Estimated by a model fitted to DFT

ML-HSE06 run on wurtzite ZnO (P63mc), Cl–Cu defect pair (Cl_O–Cu_i) finished: binding energy (positive if they attract) (Cl_O(+1) + Cu_i(+1) → Cl_O–Cu_i(+2)) = -0.44 eV
ML-estimated HSE06 run on zinc-blende GaAs, Al–Be defect pair (Al_Ga–Be_i) finished: binding energy (positive if they attract) (Al_Ga(0) + Be_i(+2) → Al_Ga–Be_i(+2)) = 0.02 eV
ML-predicted HSE06 run on cubic Sc2O3 (Ia-3), Al on Sc's site next to Ge on Sc's site (remark: shallow levels aren't counted) finished: transition level above valence band (+1/-1) = 4 eV
ML-HSE06 run on wurtzite GaN, As–Nb defect pair (As_N–Nb_Ga) (remark: shallow levels aren't counted) finished: transition level above valence band (+2/+1) = 2 eV
ML-estimated r²SCAN run on cubic CdTe (F-43m), diffusion of the Si_Cd-V_Cd complex, zinc-blende, q=-2 finished: migration barrier = 1.66 eV
surrogate HSE06 run on rutile SnO2, Al–Si defect pair (Al_Sn–Si_Sn) (remark: shallow levels aren't counted) finished: transition level above valence band (+2/+1) = 0.07 eV
ML-estimated HSE06 run on 4H-SiC, vanadium at the Si position paired with the Be interstitial finished: binding energy (positive if they attract) (vanadium_Si(+1) + Be_i(+2) → vanadium_Si–Be_i(+3)) = -0.16 eV
ML-predicted HSE06 run on Si-I, Be–Si defect pair (Be_i–Si_i) finished: binding energy (positive if they attract) (Fermi level at mid-gap) = 1.94 eV
ML-HSE06 run on 2H-WSe2, La–Nb defect pair (La_W–Nb_W) finished: binding energy (positive if they attract) (La_W(-2) + Nb_W(-1) → La_W–Nb_W(-3)) = -0.77 eV
ML-predicted HSE06 run on zinc-blende SiGe (F-43m), N–vacancy defect pair (N_Ge–V_Ge), alloy in an ordered configuration (remark: shallow levels aren't counted) finished: transition level above valence band (-1/-2) = 0.89 eV
ML-predicted HSE06 run on cubic CaF2 (Fm-3m), diffusion of interstitial As, fluorite-type, q=-1 finished: migration barrier = 0.72 eV
estimated HSE06 run on zinc-blende InP (F-43m), Mn on In's site next to interstitial K finished: binding energy (positive if they attract) (Mn_In(-1) + K_i(+1) → Mn_In–K_i(0)) = 0.5 eV
surrogate HSE06 run on low quartz (SiO2), C–N defect pair (C_O–N_i) (remark: shallow levels aren't counted) finished: transition level below conduction band (+1/0) = 4.25 eV
ML-predicted HSE06 run on monoclinic HfZrO4 (Pc), La–Zn defect pair (La_Hf–Zn_Hf), alloy in an ordered configuration finished: binding energy (positive if they attract) (La_Hf(-1) + Zn_Hf(-2) → La_Hf–Zn_Hf(-3)) = -0.03 eV
estimated r²SCAN run on tetragonal ZrSiO4 (I41/amd), diffusion of interstitial Be, zircon-type, q=+2 finished: migration barrier = 0.54 eV
ML-HSE06 run on β-Si3N4 (P63/m), C–Mg defect pair (C_N–Mg_Si) finished: binding energy (positive if they attract) (C_N(0) + Mg_Si(-1) → C_N–Mg_Si(-1)) = 0.97 eV